Approximate values from a learned model for known or invented materials (not simulated directly):

RbMnN₂ (rubidium manganese nitride) (#64) | ML-DFT (r2SCAN) | shear modulus: 18.3 GPa
FeZn13 on ZnSe(001) | ML-DFT (r2SCAN) | interface energy: 0.75 J/m²
GdPt2In (Imm2) | ML-DFT (r2SCAN) | bulk modulus: 128 GPa
Fm-3m NbC(100) on R-3m Sr2NI(10-14) | ML-r2SCAN+rVV10 with HSE06 band edges (remark: this method failed a lab check) | electron barrier: 1.16 eV
Hf₄VAuS₁₀ (hafnium vanadium gold sulfide) (#119), (112) slab | ML-DFT (r2SCAN) | adsorption energy of H by r2SCAN: -0.34 eV
BaSc2Se4 (Cccm), (010) surface, from the bulk band edges | ML-hybrid DFT (HSE06) | ionization energy: 3.80 eV
Br₄Cs₂F₂W (#12) | ML-r2SCAN+U+rVV10 | formation energy: -1.87 eV/atom
AlAs₁₋ₓSbₓ (x = 0.25)–In₀.₇₅Al₀.₁₈₇₅Ga₀.₀₆₂₅As heterointerface, coherently strained to (001)-oriented GaAs | ML-HSE06 + SOC (remark: this method failed a lab check) | hole barrier from the first layer into the second: -0.20 eV
MnGe2Se4 (P-1), (011) surface, from the bulk band edges | ML-hybrid DFT (HSE06) | ionization energy: 5.41 eV
magnesium germanium nitride (MgGeN₂) (#166) | ML-r2SCAN+rVV10 | formation energy: -0.57 eV/atom
ScRhO₃ (scandium rhodium oxide) (#73) | ML-DFT (r2SCAN) | mean lattice thermal conductivity with one isotope of each element at 300 K by the Boltzmann equation in r2SCAN: 21.9 W/(m K)
NaTmO₂ (sodium thulium oxide) (#47), (001) slab | ML-r2SCAN+rVV10 | surface energy: 1.00 J/m2
platinum(II) sulfide (101)/DyNiSb (110) heterojunction | ML-r2SCAN+rVV10 with HSE06 band edges (remark: 4f levels left out) | valence offset (film less substrate): -0.61 eV
osmium (0001) contact to titanium trisulfide monolayer | ML-r2SCAN+rVV10 with HSE06 band edges (remark: this method failed a lab check) | electron barrier: 0.05 eV
CaMgC₂O₆ (101̄4)/boron phosphide (110) heterojunction | ML-r2SCAN+rVV10 with HSE06 band edges | valence offset (film less substrate): -3.56 eV
Ta-Nb-W-Mo compound TaNbWMo (#123) | ML-DFT (r2SCAN) | formation energy: -0.11 eV/atom
CdSe₃SnSrTe (#2) | ML-hybrid DFT (HSE06) | predicted band gap: 1.80 eV
strontium stannate (010)/titanium dioxide (110) (P4₂/mnm) heterojunction | ML-r2SCAN+rVV10 with HSE06 band edges | valence offset (film less substrate): -0.33 eV
In in the Mo matrix (T = 900 K) | ML-DFT (r2SCAN) | free energy of segregation to grain boundaries: -0.89 eV
SbSe₃Te₂Y₆ (#12) | ML-r2SCAN+rVV10 | predicted band gap: 0.00 eV
Cs-Lu-Cu-Pd compound CsLu₆Cu₇Pd₄ (#28) | ML-r2SCAN+rVV10 | predicted band gap: 0.00 eV
BrO₄WYb (#2) | ML-hybrid DFT (HSE06) | predicted band gap: 2.69 eV
amorphous ZrYHfSiOx (Zr:Y:Hf:Si = 67:17:10:6) | ML-r2SCAN+rVV10 (remark: a learned potential made the glass) | Young's modulus: 133 GPa
Al₀.₆₂₅Ga₀.₃₇₅P₀.₆₂₅Sb₀.₃₇₅–aluminum phosphide heterointerface, coherently strained to (110)-oriented GaAs | ML-HSE06 + SOC (remark: this method failed a lab check) | electron barrier from the first layer into the second: -0.24 eV